# A fitted model's guesses for materials that may not exist

## Ti3VO in Pm-3m
ML-DFT (r2SCAN) results
formation energy: -1.14 eV per atom

## Ba4CePu3O12 in Im-3m
ML-DFT (r2SCAN) results
formation energy: -3.34 eV per atom